Surrogate-model predictions for possibly hypothetical materials

[ML-r2SCAN+rVV10] amorphous Ge36Zn6Se58 (remark: a learned potential made the glass): energy of formation from the elements = -0.22 eV atom⁻¹
[ML-r2SCAN] B30Nb10Zr60 glass (remark: a learned potential made the glass): energy of formation from the elements = -0.19 eV atom⁻¹
[ML-r2SCAN+rVV10] amorphous H21N10Si69 (ρ = 2.412 g/cm³) (remark: a learned potential made the glass): energy of formation from the elements = 0.06 eV atom⁻¹
[ML-r2SCAN+rVV10] amorphous B0.88Al0.07Sc0.05O0.6N0.6 (remark: a learned potential made the glass): energy of formation from the elements = -1.75 eV atom⁻¹
[ML-r2SCAN+rVV10] amorphous Al2O3-ZnO-B2O3 (molar ratio 38.5:46.2:15.4) (remark: a learned potential made the glass): energy of formation from the elements = -2.64 eV atom⁻¹
[ML-r2SCAN+rVV10] amorphous Nb2O5-Bi2O3-Ta2O5-ZrO2 (molar ratio 48.1:25:12:14.8) (remark: a learned potential made the glass): energy of formation from the elements = -2.64 eV atom⁻¹
[ML-r2SCAN+rVV10] amorphous Ta53In35Ni12 oxide (remark: a learned potential made the glass): energy of formation from the elements = -2.60 eV atom⁻¹
[ML-r2SCAN+rVV10] amorphous Ge24Ag13S54Te9 (remark: a learned potential made the glass): energy of formation from the elements = -0.16 eV atom⁻¹
[ML-r2SCAN+rVV10] amorphous La34Al26Ti25Y15 oxide (remark: a learned potential made the glass): energy of formation from the elements = -3.56 eV atom⁻¹
[ML-r2SCAN+rVV10] amorphous ZnO-B2O3-ZrO2 (molar ratio 71.6:13.6:14.8) (remark: a learned potential made the glass): energy of formation from the elements = -2.17 eV atom⁻¹
[ML-r2SCAN+rVV10] amorphous Si73Al20B4La3 oxide (remark: a learned potential made the glass): energy of formation from the elements = -3.01 eV atom⁻¹
[ML-r2SCAN] amorphous Zr66N26Ta8 (remark: a learned potential made the glass): energy of formation from the elements = -0.78 eV atom⁻¹
[ML-r2SCAN+rVV10] amorphous Se38Ge23Te21Sb18 (remark: a learned potential made the glass): energy of formation from the elements = -0.10 eV atom⁻¹
[ML-r2SCAN+rVV10] Ag52Ga30Bi18 glass (remark: a learned potential made the glass): energy of formation from the elements = 0.11 eV atom⁻¹
[ML-r2SCAN+rVV10] amorphous Si41C13B38N8 at 2.307 g/cm³ (remark: a learned potential made the glass): energy of formation from the elements = 0.16 eV atom⁻¹
[ML-r2SCAN+rVV10] amorphous Hf27Fe27Al24Sr22 oxide (remark: a learned potential made the glass): energy of formation from the elements = -3.16 eV atom⁻¹
[ML-r2SCAN+rVV10] amorphous ZrO2-Nb2O5-Ta2O5 (molar ratio 78:17.7:4.3) (remark: a learned potential made the glass): energy of formation from the elements = -3.37 eV atom⁻¹
[ML-r2SCAN+rVV10] amorphous SiO2-Bi2O3-La2O3 (molar ratio 66.7:31.3:2) (remark: a learned potential made the glass): energy of formation from the elements = -2.29 eV atom⁻¹
[ML-r2SCAN+rVV10] amorphous Si0.39B0.33Ba0.28O0.93N0.42 (remark: a learned potential made the glass): energy of formation from the elements = -2.38 eV atom⁻¹
[ML-r2SCAN+rVV10] amorphous Nb2O5-ZrO2-Ta2O5 (molar ratio 45.5:48.5:6.1) (remark: a learned potential made the glass): energy of formation from the elements = -3.10 eV atom⁻¹
[ML-r2SCAN+rVV10] amorphous Se40Ga33Ge19Te8 (remark: a learned potential made the glass): energy of formation from the elements = -0.36 eV atom⁻¹
[ML-r2SCAN] Co50B20Fe18Si12 glass (remark: a learned potential made the glass): energy of formation from the elements = -0.07 eV atom⁻¹
[ML-r2SCAN+rVV10] amorphous Al0.78Hf0.22O0.25N0.9 (remark: a learned potential made the glass): energy of formation from the elements = -1.82 eV atom⁻¹
[ML-r2SCAN+rVV10] amorphous Se55Si30Hf15 (remark: a learned potential made the glass): energy of formation from the elements = -0.60 eV atom⁻¹